Ba5In2Sb [I4/mcm, No. 140] was studied in ML-DFT (r2SCAN), where its elastic constant (C66) equals 15 GPa.

BaLa2O4 [Cmcm, No. 63] was studied in ML-DFT (r2SCAN), where its elastic constant (C66) equals 33 GPa.

BaHg3O4 [Pna21] was studied in ML-r²SCAN+rVV10 and r²SCAN, where its elastic constant (C66) equals 14 GPa.

Ti3VGa4 [Imm2, No. 44] was studied in ML-DFT (r2SCAN), where its elastic constant (C66) equals 119 GPa.

Within ML-DFT (r2SCAN), BaMgP2O7 [P-1, No. 2] is found to have an elastic constant (C66) of 36 GPa.

Within ML-DFT (r2SCAN), SrRh4As3 [P4/mmm, No. 123] is found to have an elastic constant (C66) of 102 GPa.

AmGa2(SeO3)4 [Pc, No. 7] was studied in ML-DFT (r2SCAN), where its elastic constant (C66) equals 30 GPa.

Within ML-DFT (r2SCAN), Mg2In3Ga2 [P4/mbm, No. 127] is found to have an elastic constant (C66) of 14 GPa.

Zr6Cu3S4O2 [P-42_1m, No. 113] was studied in ML-DFT (r2SCAN), where its elastic constant (C66) equals 81 GPa.

Ba5AuY2 [I4/mcm] was studied in ML-DFT (r2SCAN), where its elastic constant (C66) equals 8 GPa.

SrGaF5 [C2/c, No. 15] was studied in ML-DFT (r2SCAN), where its elastic constant (C66) equals 10 GPa.

Within ML-DFT (r2SCAN), Mg9Sc3Sn2Ge3Ru [Cm, No. 8] is found to have an elastic constant (C66) of 40 GPa.

Within ML-DFT (r2SCAN), Ir4Cu3Ga [I4/mmm, No. 139] is found to have an elastic constant (C66) of 81 GPa.

Within ML-DFT (r2SCAN), Nb2CrRh [P4/mmm, No. 123] is found to have an elastic constant (C66) of 59 GPa.

K6Zn2Co5F20 [I4/mmm, No. 139] was studied in ML-r²SCAN+U, where its elastic constant (C66) equals 34 GPa.

La2Hf2ZrSn4Bi9 [Immm] was studied in ML-r²SCAN+rVV10, where its elastic constant (C66) equals 42 GPa.

Y11Ga20AsO48 [P1, No. 1] was studied in ML-DFT (r2SCAN), where its elastic constant (C66) equals 78 GPa.

Within ML-r²SCAN+rVV10, Rb2MnS2 [Ibam, No. 72] is found to have an elastic constant (C66) of 7 GPa.

RhAu2In [P4/mmm, No. 123] was studied in ML-DFT (r2SCAN), where its elastic constant (C66) equals 68 GPa.

NiCuAg [I4mm, No. 107] was studied in ML-DFT (r2SCAN), where its elastic constant (C66) equals 48 GPa.

SrZnS2 [Pmn2_1, No. 31] was studied in ML-DFT (r2SCAN), where its elastic constant (C66) equals 25 GPa.

Ce4Ta4Ge7C3 [P-1, No. 2] was studied in ML-DFT (r2SCAN), where its elastic constant (C66) equals 82 GPa.

AcP3O9 [Cc, No. 9] was studied in ML-DFT (r2SCAN), where its elastic constant (C66) equals 27 GPa.

Ni3Ir2CuGa2Ag [Amm2] was studied in ML-DFT (r2SCAN), where its elastic constant (C66) equals 85 GPa.